Estimated by a model fitted to DFT

tetragonal Gd₂BiO₂(101) on top of orthorhombic indium monosulfide (010) was studied in ML-predicted r2SCAN+rVV10 (remark: this method failed a lab check: work of separation), where its interface separation energy equals 1.46 J/m^2.
Within ML-predicted r2SCAN+rVV10, cubic cesium lead bromide (110) on top of tetragonal copper gallium sulfide (101) is found to have an interface separation energy of 0.48 J/m^2.
orthorhombic thorium disulfide (100) on top of tetragonal krypton difluoride (112) was studied in ML-predicted r2SCAN+rVV10, where its interface separation energy equals 1.84 J/m^2.
P6/mmm ZrB2(10-11) on P63/mmc Ru(0001) was studied in ML-predicted r2SCAN+rVV10, where its interface separation energy equals 4.78 J/m^2.
cubic zirconium oxysulfide (100) on top of tetragonal CZTSe(001) was studied in ML-predicted r2SCAN+rVV10, where its interface separation energy equals 1.74 J/m^2.
ruthenium(0001) on top of yttrium orthoaluminate (001) (orthorhombic perovskite structure) was studied in ML-predicted r2SCAN+rVV10 (remark: this method failed a lab check: a work of adhesion's change between two substrates), where its work of interfacial separation per unit area equals 1.78 J/m^2.
Within ML-predicted r2SCAN+rVV10, cubic YRh₂(110) on top of orthorhombic Zr₂Se(100) is found to have an interface separation energy of 2.63 J/m^2.
Within ML-predicted r2SCAN+rVV10, tetragonal ditantalum boride (101) on top of hexagonal LaZn₅(0001) is found to have an interface separation energy of 3.56 J/m^2.
lanthanum(001) on top of sodium chloride (110) (rock salt structure) was studied in ML-predicted r2SCAN+rVV10 (remark: this method failed a lab check: a work of adhesion's change between two substrates), where its work of interfacial separation per unit area equals 0.59 J/m^2.
orthorhombic copper cadmium germanium sulfide (010) on top of monoclinic bismuth vanadate (111̄) was studied in ML-predicted r2SCAN+rVV10, where its interface separation energy equals 0.42 J/m^2.
tetragonal Cu₂ZnSiTe₄(001) on top of cubic germanium telluride (100) was studied in ML-predicted r2SCAN+rVV10, where its interface separation energy equals 0.59 J/m^2.
hexagonal trititanium aluminide (101̄0) on top of hexagonal Ti₂AlN(101̄0) was studied in ML-predicted r2SCAN+rVV10, where its interface separation energy equals 2.95 J/m^2.
Within ML-predicted r2SCAN+rVV10, cubic vanadium nitride (100) on top of cubic V₃Sb(111) is found to have an interface separation energy of 3.05 J/m^2.
orthorhombic YCuS₂(100) on top of orthorhombic Sr₃Sn₂O₇(100) was studied in ML-predicted r2SCAN+rVV10, where its interface separation energy equals 0.77 J/m^2.
Within ML-predicted r2SCAN+rVV10, cubic Ni₃Ge(110) on top of cubic ruthenium aluminide (110) is found to have an interface separation energy of 4.69 J/m^2.
Within ML-predicted r2SCAN+rVV10, Im-3m W(110) on Im-3m Li(110) is found to have an interface separation energy of 2.36 J/m^2.
hexagonal ruthenium(101̄1) on top of hexagonal zirconium diboride (0001) was studied in ML-predicted r2SCAN+rVV10, where its interface separation energy equals 5.64 J/m^2.
Within ML-predicted r2SCAN+rVV10, orthorhombic potassium niobate (100) on top of tetragonal cadmium germanium arsenide (100) is found to have an interface separation energy of 0.7 J/m^2.
cubic bismuth iridate (100) on top of monoclinic niobium ditelluride (101̄) was studied in ML-predicted r2SCAN+rVV10, where its interface separation energy equals 0.59 J/m^2.
orthorhombic SRO(100) on top of tetragonal iron platinum (001) was studied in ML-predicted r2SCAN+rVV10, where its interface separation energy equals 2.51 J/m^2.
Within ML-predicted r2SCAN+rVV10, P213 CoSi(100) on Cmmm Ta5B6(010) is found to have an interface separation energy of 4.09 J/m^2.
Within ML-predicted r2SCAN+rVV10, Immm Nb3B4(001) on P4/mmm CuAu(001) is found to have an interface separation energy of 4.08 J/m^2.
Within ML-predicted r2SCAN+rVV10, monoclinic niobium ditelluride (101̄) on top of rhombohedral NaScO₂(101̄4) (remark: this method failed a lab check: work of separation) is found to have an interface separation energy of 0.28 J/m^2.
Within ML-predicted r2SCAN+rVV10, I4/mcm Zr2Ni(110) on Fm-3m RaF2(111) (remark: this method failed a lab check: work of separation) is found to have an interface separation energy of 1.05 J/m^2.
magnesium(0001) on top of titanium disilicide (010) (C54 structure) was studied in ML-predicted r2SCAN+rVV10 (remark: this method has passed no lab check, and failed one on pairs that react), where its work of interfacial separation per unit area equals 1.74 J/m^2.
Within ML-predicted r2SCAN+rVV10, Ba(110) on YTaO4(−111) (M′-fergusonite structure) (remark: this method failed a lab check: a work of adhesion's change between two substrates) is found to have a work of interfacial separation per unit area of 0.92 J/m^2.
Pm-3m VTc(110) on P63/mmc MoSe2(0001) was studied in ML-predicted r2SCAN+rVV10 (remark: this method failed a lab check: work of separation), where its interface separation energy equals 1.46 J/m^2.
Fm-3m Ag(111) on I-42m Cu2CdGeSe4(001) was studied in ML-predicted r2SCAN+rVV10 (remark: this method failed a lab check: work of separation), where its interface separation energy equals 0.86 J/m^2.
Within ML-predicted r2SCAN+rVV10, P21/c Co2Al9(101) on Fm-3m GeTe(110) (remark: this method failed a lab check: work of separation) is found to have an interface separation energy of 1.66 J/m^2.
Within ML-predicted r2SCAN+rVV10, trigonal silver subfluoride (101̄0) on top of orthorhombic zirconium monogermanide (001) is found to have an interface separation energy of 2.15 J/m^2.
bismuth(0001) on top of iridium oxide (110) (rutile structure) was studied in ML-predicted r2SCAN+rVV10 (remark: this method has passed no lab check, and failed one on pairs that react), where its work of interfacial separation per unit area equals 1.21 J/m^2.
Within ML-predicted r2SCAN+rVV10, hexagonal magnesium(0001) on top of cubic niobium carbide (100) is found to have an interface separation energy of 1.45 J/m^2.